A fitted model's guesses (not simulated directly)

Q: What does ML-r2SCAN with HSE06 band edges give for the point defect I<sub>S</sub> in Bi<sub>2</sub>Sn<sub>2</sub>S<sub>5</sub> (Pnma) (remark: further charges may be stable)?
A: The (+1/0) thermodynamic transition level above the valence band edge is 1.3 eV.